The numbers that follow are not calculations or measurements: all are machine-learned estimates of what the specified method would give. Some random noise has been added.

According to ML-r2SCAN, the relaxed separation work (lower of the values for leaving the impurity on the film or on the substrate) for Cu(111) on TiO2-terminated SrTiO$_{3}$(001) with aluminum at an areal density of 4.0 nm^-2 where the two meet (remark: not checked against measurements) equals 1.5 J/m^2.
With ML-HSE06, the association energy (positive if bound) for neutral pair from neutral constituents for Br on O's site next to interstitial Ru in HfO2 (Pca21) is -0.14 eV.
The entry for a defect pair of interstitial Fe and interstitial Ta (Feᵢ–Taᵢ) in Ge records the ML-HSE06 binding energy Eb (neutral pair from neutral constituents, isolated defects minus complex) as 2.0 eV.
For LaOBr(001) coated with Cr(110), with 2/3 ML of hydrogen at the boundary (remark: this method failed a lab check: a work of adhesion's change between two substrates), the interfacial work of separation (both surfaces relaxed, impurity retained by the one that binds it more strongly) expected from ML-r2SCAN+rVV10 is 0.4 J/m^2.
Modelling substitutional arsenic on the Si site where Mo$_{2}$C meets SiGe(001) (remark: an idealized interface) with ML-r2SCAN, one finds that the dopant segregation energy is -0.92 eV.
As for the complex formed by a zinc interstitial defect and antimony incorporated on the hafnium sublattice in ordered Hf$_{0.5}$Zr$_{0.5}$O$_2$ (Pc, an ordered alloy), the binding energy (neutral defects, energy released on pairing) with ML-HSE06 comes out at 1.27 eV.
